SiB in I4₁/amd by ML-r²SCAN -> phonon contribution to the Helmholtz free energy (T = 100 K) 90.7 meV/atom
YTi2TaO8 in C2/m by ML-r²SCAN -> phonon contribution to the Helmholtz free energy (T = 100 K) 68.1 meV/atom
barium magnesium tantalate in P3̄m1 by ML-r²SCAN -> phonon contribution to the Helmholtz free energy (T = 100 K) 55.5 meV/atom
GeScTe2 in R3m by ML-r2SCAN+rVV10 -> phonon contribution to the Helmholtz free energy (T = 100 K) 15.6 meV/atom
BaLaAlHfO₆ in R3 by ML-r²SCAN -> phonon contribution to the Helmholtz free energy (T = 100 K) 58.5 meV/atom
Sr₁₀Ti₃Sn₁₀Ge₂O₂₄F₁₆ in C2/m by ML-r²SCAN -> phonon contribution to the Helmholtz free energy (T = 100 K) 49.2 meV/atom
chalcopyrite MgSnP₂ by ML-r²SCAN -> phonon contribution to the Helmholtz free energy (T = 100 K) 39.7 meV/atom
AlIn₂N₃ in P1 by ML-r²SCAN -> phonon contribution to the Helmholtz free energy (T = 100 K) 71.9 meV/atom
Bi2S3 in Pnma by ML-r²SCAN -> phonon contribution to the Helmholtz free energy (T = 100 K) 21.5 meV/atom
PdGaF6 in P-1 by ML-r²SCAN -> phonon contribution to the Helmholtz free energy (T = 100 K) 52.9 meV/atom
manganese orthotitanate in Pbam by ML-r2SCAN+U -> phonon contribution to the Helmholtz free energy (T = 100 K) 60.0 meV/atom
gallium(II) telluride in R3̄m by ML-r2SCAN+rVV10 -> phonon contribution to the Helmholtz free energy (T = 100 K) 17.1 meV/atom